Surrogate-model predictions

Calculations on the (Ca_Hf + Be_i) complex in monoclinic hafnium dioxide with ML-estimated HSE yield a pairing energy for Ca_Hf[2-] + Be_i[0] → (Ca_Hf-Be_i)[2-] (positive means attraction) of 0.34 eV.
Calculations on the (S_N + Sr_Ga) complex in hexagonal gallium(III) nitride with surrogate HSE yield a pairing energy for S_N[+] + Sr_Ga[0] → (S_N-Sr_Ga)[+] (positive means attraction) of 0.14 eV.
With ML-HSE, we obtain for Al on Mo's site next to Ni on Mo's site in 2H-MoS2 (P63/mmc) (remark: shallow levels aren't counted) an E(2-/3-) - E_VBM of 0.95 eV.
With ML-estimated HSE, we obtain for the (Cl_C + Mn_i) complex in 3C-carborundum (remark: shallow levels aren't counted) an E(4+/3+) - E_VBM of 0.18 eV.
With ML-predicted HSE, we obtain for the (Zn_La + F_i) complex in A-lanthanum(III) oxide a pairing energy for neutral defects (positive means attraction) of 0.86 eV.
Calculations on In on Al's site next to interstitial Li in wurtzite AlN (P63mc) with ML-estimated HSE yield a pairing energy for neutral defects (positive means attraction) of 0.16 eV.
With ML-HSE, we obtain for the (Ba_Zr + Ta_Zr) complex in monoclinic zirconium oxide a pairing energy for Ba_Zr[2-] + Ta_Zr[+] → (Ba_Zr-Ta_Zr)[-] (positive means attraction) of 0.54 eV.
With ML-predicted HSE, we obtain for the (Sc_Ti + H_i) complex in anatase titania a pairing energy for Sc_Ti[-] + H_i[+] → (Sc_Ti-H_i)[0] (positive means attraction) of 0.1 eV.
With ML-estimated HSE, we obtain for a defect pair of cobalt in an interstitial position and vanadium in an interstitial position in c-elemental silicon a pairing energy for neutral defects (positive means attraction) of 0.93 eV.
Calculations on the (Al_In + Be_i) complex in zinc-blende indium(III) phosphide with ML-HSE yield a pairing energy for Al_In[0] + Be_i[0] → (Al_In-Be_i)[0] (positive means attraction) of 0.16 eV.
With ML-HSE, we obtain for the (F_O + Be_i) complex in rutile stannic oxide (remark: shallow levels aren't counted) an E(3+/+) - E_VBM of 2.63 eV.
Calculations on the (Be_Sc + Ti_Sc) complex in cubic scandium(III) oxide with surrogate HSE (remark: shallow levels aren't counted) yield an E(+/0) - E_VBM of 0.84 eV.